crystal & method & interface dipole barrier [eV] \\
\hline
Im-3m W(111) deposited on P-3m1 CaZn2P2(0001) & ML-r²SCAN+rVV10 & 0.27 \\
I-42d CuGaSe2(103) deposited on F-43m GaAs(110) & ML-r²SCAN+rVV10 & 0.27 \\